Surrogate-model predictions

estimated r2SCAN+rVV10 gives gold(III) oxide (010) on germanium selenide (100) a work of separation of 1.7 J/m².
estimated r2SCAN+rVV10 gives P-3m1 Ta2C(10-10) on C2/c Nb2O5(001) (remark: this method failed a lab check: work of separation) a work of separation of 3.5 J/m².
estimated r2SCAN+rVV10 predicts that pentavanadium trisilicide (101) on KAgO(110) (remark: this method failed a lab check: work of separation) has a work of separation of 1.3 J/m².
estimated r2SCAN+rVV10 gives niobium ditelluride (10-1) on Ta6S(10-1) a work of separation of 1.6 J/m².
estimated r2SCAN+rVV10 gives cubic germanium telluride (100) on osmium monosilicide (100) a work of separation of 2.2 J/m².
estimated r2SCAN+rVV10 predicts that cobalt aluminide (110) on a cobalt monosilicide (110) (FeSi type) substrate (remark: this method has passed no lab check, and failed one on pairs that react) has a work of separation of 3.2 J/m².
estimated r2SCAN+rVV10 gives gadolinium scandate (100) on platinum dioxide (100) a work of separation of 2.8 J/m².
estimated r2SCAN+rVV10 predicts that MnIr(110) on Zr5Te4(100) has a work of separation of 2.3 J/m².
estimated r2SCAN+rVV10 gives hafnium diboride (11-20) on TaVO5(101) (remark: this method failed a lab check: work of separation) a work of separation of 1.8 J/m².
estimated r2SCAN+rVV10 predicts that CuPd(110) on a tin dioxide (110) (rutile type) substrate (remark: this method failed a lab check: a work of adhesion's change between two substrates) has a work of separation of 1.6 J/m².
estimated r2SCAN+rVV10 gives silica(001) [I-42d] on barium hexafluorosilicate (10-10) a work of separation of 1.3 J/m².
estimated r2SCAN+rVV10 gives CuAu3(110) on TiPtGe(100) (remark: this method failed a lab check: work of separation) a work of separation of 3 J/m².